These calculated values have been blurred a little, so none is exact

At the approximate HSE06 level, As on the Si site beside an Al atom occupying a Si site in α-quartz SiO2 shows a binding energy for E_F pinned at the valence band's top of 0.65 eV.